- glassy gallium magnesium tantalum oxide (Ga<sub>0.58</sub>Mg<sub>0.35</sub>Ta<sub>0.07</sub>O<sub>1.395</sub>): ML-r2SCAN (remark: a learned potential made the glass) estimated gap with tail states 3.42 eV
- BaSnP (No. 62): ML-r2SCAN+rVV10 bulk modulus 37.4 GPa
- AgInSe<sub>2</sub>(101) [I-42d]/NaYS<sub>2</sub>(0001) [R-3m]: ML-r2SCAN+rVV10 (remark: this method failed a lab check) work of separation 0.34 J/m²
- glassy Ge-Se-Te-In (26 at.% Se, 21 at.% Te and 7 at.% In, balance Ge): ML-r2SCAN (remark: a learned potential made the glass) static dielectric constant 27.3
- Ga<sub>3</sub>ScS<sub>6</sub> (No. 148): ML-r2SCAN+rVV10 hole mass 1.08 m_e
- Cu2CdSiTe2S2 (Fmm2), F on S's site: ML-HSE06 (remark: further charges may be stable) transition level above valence band (+1/0) 1.19 eV
- Sr<sub>4</sub>Bi<sub>2</sub>O (No. 14), vanadium atom occupying a Bi lattice site: ML-HSE06 (remark: further charges may be stable) transition level above valence band (+1/0) 0.27 eV
- ZnFeTi(PSe4)3 (R3c): ML-r2SCAN+U and HSE06 static dielectric constant 11.0
- KYZnTe<sub>3</sub> (No. 63): ML-HSE06 estimated band gap 2.02 eV
- BaHf<sub>0.5</sub>Ti<sub>0.5</sub>O<sub>3</sub>–KTaO<sub>3</sub> heterointerface, strained to LaIn<sub>0.25</sub>Y<sub>0.75</sub>O<sub>3</sub> (001): an ML model of a dielectric-dependent hybrid + spin-orbit coupling (remark: this method failed a lab check) electron barrier from the first layer into the second -0.54 eV
- glassy As-S-Ge (25 at.% S and 17 at.% Ge, balance As): ML-r2SCAN+rVV10 (remark: a learned potential made the glass) density 4.14 g/cm³
- face-centered cubic platinum, dilute N dopant: ML-r2SCAN heat of solution from its element 2.27 eV
- La<sub>6</sub>SnSb<sub>5</sub> (No. 12), neutral Sn vacancy, in the tin-rich limit: ML-r2SCAN+rVV10 formation energy 1.25 eV
- glassy Ta-Sr-Si-O (cation ratio Ta:Sr:Si = 80:12:8): ML-r2SCAN+rVV10 (remark: a learned potential made the glass) density 6.89 g/cm³
- La<sub>6</sub>Au<sub>2</sub>ON (No. 14), (021)-oriented surface: ML-r2SCAN work function 2.65 eV
- Li<sub>3</sub>La<sub>4</sub>P<sub>3</sub>Pd<sub>9</sub> (No. 62): ML-r2SCAN shear modulus 35.3 GPa